Throughout this document, values are a machine-learned model's estimates of what the named functional would produce, not calculations or measurements. Some random noise has been added.

With exchange and correlation described by ML-predicted r2SCAN, the relaxed work of adhesion for the Rh(001)/SiC(10-10) (4H structure) junction incorporating 12.9 H atoms per square nanometre (remark: not checked against measurements) is 1.28 J/m².
For N-ended TaN(10-12) (tungsten carbide structure) covered first with 11.7 Zr atoms per square nanometre and then with Bi(0001) (remark: not checked against measurements), we find the ML-predicted r2SCAN interfacial work of separation (both surfaces relaxed, impurity retained by the one that binds it more strongly) to be about 1.84 J/m2.
Density functional theory with ML-predicted r2SCAN puts the film-substrate work of separation (including relaxation, with the impurity remaining on the surface where it is more stable) for KCl(001) (rock salt structure) covered first with a sheet density of 4.1e14 P atoms per cm² and then with Sb(0001) (remark: not checked against measurements) at 0.07 J/m².
Density functional theory with ML-predicted r2SCAN puts the work of adhesion (energy per area to part the interface into relaxed surfaces, leaving the impurity where the energy is lower) for the RuAl(110)/YF3(001) (β-YF3 structure) interface with a sheet density of 9.2e14 C atoms per cm² (remark: not checked against measurements) at 0.8 J/m2.
With ML-predicted r2SCAN+rVV10, the relaxed work of separation (impurity left on the energetically preferred surface) for an interface holding 7.9e14 atoms/cm² of S between Ru(0001) and Ni2B(101) (CuAl2 structure) (remark: this method has passed no lab check, and failed one on pairs that react) is 1.76 J/m2.
Turning to Al(111) deposited over F at 0.44 monolayer coverage on AlN(10-10) (wurtzite structure) (remark: this method failed its lab check), the ML-predicted r2SCAN+rVV10 interfacial work of separation (both surfaces relaxed, impurity retained by the one that binds it more strongly) amounts to 2.32 J/m2.
[ML-predicted r2SCAN] The relaxed film-substrate work of separation for the interface between Bi(0001) and B-ended aluminium diboride-type ZrB2(0001) containing Cl at 11.5 atoms per nm² (remark: not checked against measurements) is 0.46 J/m2.
ML-predicted r2SCAN predicts the relaxed separation energy per unit area for the La(111)/TaC(110) (rock salt structure) stack with a sheet density of 1.1e15 O atoms per cm² between the layers (remark: not checked against measurements) to be about 1.0 J/m².
The ML-predicted r2SCAN+rVV10 number for the film-substrate work of separation (including relaxation, with the impurity remaining on the surface where it is more stable) of an overlayer of K(110) on MnP-type PtSi(210) with O at a dose of 1.0e15 cm^-2 at the buried interface (remark: this method has passed no lab check, and failed one on pairs that react) is about 2.9 J/m².
Based on ML-predicted r2SCAN, the separation energy per unit area (after relaxation, impurity kept on the side that minimizes the energy) for Cu(111) deposited over a sheet density of 6.6e14 H atoms per cm² on tetragonal zirconia-type ZrO2(101) (remark: not checked against measurements) is estimated at 0.6 J/m2.
Note that the ML-predicted r2SCAN+rVV10 relaxed separation work (lower of the values for leaving the impurity on the film or on the substrate) for Au(111) in contact with Mo-ended Mo2B(001) (CuAl2 structure) across an interface containing a sheet density of 6.5e14 O atoms per cm² (remark: this method has passed no lab check, and failed one on pairs that react) is 1.3 J/m2.
Next is the Ag(111)/ZrN(001) (rock salt structure) stack with 9.5e14 atoms/cm² of Mn between the layers (remark: not checked against measurements), where ML-predicted r2SCAN puts the relaxed work of adhesion at about 2.5 J/m².
For the film-substrate work of separation (including relaxation, with the impurity remaining on the surface where it is more stable) of Ru(0001) bonded to baddeleyite-type ZrO2(-111) with Cr at a coverage of 0.86 ML in between (remark: this method failed a lab check: a work of adhesion's change between two substrates), ML-predicted r2SCAN+rVV10 yields 2.8 J/m2.
For the interfacial work of separation of β-gallia-type Ga2O3(100) covered first with a sheet density of 1.1e15 H atoms per cm² and then with Cu(111) (remark: this method failed a lab check: a work of adhesion's change between two substrates), ML-predicted r2SCAN+rVV10 yields 0.6 J/m².
